Estimates, from a fitted model

ML-estimated Young's modulus [gigapascals]:
Sc1.84Er0.16PbS4, 90
Hg4Ni, 58
Cu0.2Pd0.8, 140
NaCa2AlSn2, 56
EuNb9Co2, 147
MnFeP2Pr, 160
hexagonal HfCr6Ge6 (space group P6/mmm), 225
SrAl4Se7, 50